Estimates for ideal, clean interfaces

Formula & Functional & Work of separation [J/m²] \\
\hline
P4/mbm Nb3Si2(100) on P63/mmc Os(0001) & surrogate r2SCAN+rVV10 & 4.55 \\